Estimated by a model fitted to DFT

Hf0.5Zr0.5O2 in hafnia's polar orthorhombic form, with Hf and Zr in alternate (001) planes, nearest-neighbor pair of a vacant hafnium site and aluminum substituting for hafnium
functional: estimated HSE06
remark: shallow levels aren't counted
position of the 0/-1 level above the VBM: 1.22 eV

monoclinic HfO2 (space group P21/c), complex of interstitial Ni and the Ba-on-Hf substitution at nearest-neighbour separation
functional: estimated HSE06
remark: shallow levels aren't counted
thermodynamic -1/-2 level above the valence band: 3.72 eV

monoclinic ZrO2 (space group P21/c), carbon substituting for oxygen paired with a sulfur atom occupying an oxygen site
functional: ML-estimated HSE06
remark: shallow levels aren't counted
E(+4/+2) − E_VBM: 2.62 eV

InGaZnO4 (space group P2/m), magnesium substituting for indium paired with scandium substituting for zinc, an ordered alloy
functional: ML-estimated HSE06
remark: shallow levels aren't counted
ε(+1/0) above the valence band maximum: 0.16 eV

4H-SiC, C atom at an interstitial site beside a Ti atom occupying a Si site
functional: surrogate HSE06
remark: shallow levels aren't counted
transition level above valence band (-1/-2): 2.74 eV

beta-Ga2O3, nearest-neighbor pair of a Mo atom occupying a Ga site and C replacing an O atom
functional: ML-predicted HSE06
remark: shallow levels aren't counted
+6/+5 level, VBM-referenced: 1.28 eV

hafnon, HfSiO4, nearest-neighbor pair of C at a Si site and an Al atom occupying a Si site
functional: surrogate HSE06
remark: shallow levels aren't counted
position of the 0/-1 level above the VBM: 1.39 eV

theta-Al2O3, F_O-Sr_Al pair
functional: ML-estimated HSE06
remark: shallow levels aren't counted
transition level above valence band (+2/+1): 0.24 eV

zinc-blende CdTe (space group F-43m), nearest-neighbor pair of a silicon atom occupying a tellurium site and phosphorus replacing a tellurium atom
functional: ML-predicted HSE06
remark: shallow levels aren't counted
transition level above valence band (-1/-3): 1.06 eV

bixbyite In2O3 (space group Ia-3), S-on-O substitution with a single Ti atom replacing In as its nearest neighbour
functional: estimated HSE06
remark: shallow levels aren't counted
+7/+5 thermodynamic level (from VBM): 0.53 eV

zinc-blende BN, In on B's site next to interstitial H
functional: ML-estimated HSE06
remark: shallow levels aren't counted
ε(+1/-1) referenced to the valence band edge: 4.02 eV

C-type Y2O3, zirconium substituting for yttrium beside zinc replacing an yttrium atom
functional: ML-estimated HSE06
remark: shallow levels aren't counted
ε(+1/0) above the valence band maximum: 0.87 eV

α-quartz SiO2 (space group P3221), nearest-neighbour configuration of the Y-on-Si substitution and Zn on the Si sublattice
functional: ML-predicted HSE06
remark: shallow levels aren't counted
0/-1 charge-state transition energy above the VBM: 2.37 eV

zinc-blende GaP, complex of N at a site normally held by P and Ge at a site normally held by Ga at nearest-neighbour separation
functional: ML-HSE06
remark: shallow levels aren't counted
thermodynamic charge transition level (+1/-1) from the valence band: 1.97 eV

zinc-blende GaSb, first-neighbour pair formed by one Ni atom in place of a host Ga atom and substitutional F on the Sb site
functional: ML-HSE06
remark: shallow levels aren't counted
transition level for +1/-1 relative to the VBM: 0.47 eV

bixbyite Sc2O3, interstitial Cu atom with the Cu_i defect as its nearest neighbour
functional: estimated HSE06
remark: shallow levels aren't counted
(+3/+2) level measured from the valence band maximum: 2.08 eV